Machine-learning estimates, not calculations

Si, Cr at an interstitial site adjacent to Na at an interstitial site by ML-estimated HSE06 => binding energy (positive if they attract) (between neutral defects) 0.3 eV